Learned estimates of DFT results

With ML-r2SCAN+U and HSE06, we obtain for rhombohedral GaFe7S10 (space group R-3, No. 148) an optical birefringence of 0.163.